These calculated values have been blurred a little, so none is exact

crystal	symmetry	system	method	remark	result
monoclinic zirconia	-	defect pair of substitutional N on the O site and substitutional Ti on the Zr site	approximate HSE	the host may rearrange around N_O(+3)	binding energy (positive if they attract) (N_O(+3) + Ti_Zr(0) → N_O–Ti_Zr(+3)) 1.09 eV
zinc-blende InP	F-43m	Be on In's site next to interstitial H	approximate HSE	-	binding energy (positive if they attract) (between neutral defects) 2.07 eV
4H-silicon carbide	-	defect pair of substitutional S on the C site and substitutional vanadium on the Si site	approximate HSE	-	binding energy (positive if they attract) (S_C(+2) + vanadium_Si(-1) → S_C–vanadium_Si(+1)) 2.2 eV
β-gallium oxide	-	defect pair of substitutional C on the O site and substitutional Fe on the Ga site	approximate HSE	-	binding energy (positive if they attract) (C_O(-1) + Fe_Ga(-1) → C_O–Fe_Ga(-2)) -0.22 eV